Estimates for ideal, clean interfaces

Formula, Method, Remark, Result
P63/mmc Mg(0001) on P-62m Pd2Si(0001), ML-predicted r2SCAN+rVV10, -, work of separation (WoS) 2.65 J/m²
orthorhombic Sb₂Se₃ (100) on rhombohedral NaLuS₂ (101̄4), ML-predicted r2SCAN+rVV10, -, work of separation (WoS) 0.34 J/m²
Cmcm FeAl6(100) on I-42d AgInS2(101), ML-predicted r2SCAN+rVV10, this method failed a lab check: work of separation, work of separation (WoS) 1.41 J/m²
P-3m1 Tm2O2S(0001) on F-43m ZnS(111)B, ML-predicted r2SCAN+rVV10, -, work of separation (WoS) 0.61 J/m²
MoSi₂ (110)–Na (110) interface, ML-predicted r2SCAN+rVV10, "this method has passed no lab check, and failed one on pairs that react", interfacial cleavage energy 1.2 J/m²
CrB-type NiB (110) on tetragonal Hf₅Te₄ (110), ML-predicted r2SCAN+rVV10, -, work of separation (WoS) 2.14 J/m²
F-43m NiMnSb(111) on I4/mmm TiH2(101), ML-predicted r2SCAN+rVV10, -, work of separation (WoS) 2.33 J/m²
cubic Laves phase NdPt₂ (100) on fcc Pt (110), ML-predicted r2SCAN+rVV10, -, work of separation (WoS) 4.54 J/m²